Estimated by a model fitted to DFT

- 3C-silicon carbide, phosphorus–vacancy defect pair (P_C–V_Si): ML-HSE06 hybrid DFT binding energy (positive if they attract) (between neutral defects) 3.33 eV
- wurtzite GaN in P63mc, Sb on Ga's site next to interstitial N: ML-predicted HSE06 hybrid DFT binding energy (positive if they attract) (Sb_Ga(+2) + N_i(0) → Sb_Ga–N_i(+2)) -0.09 eV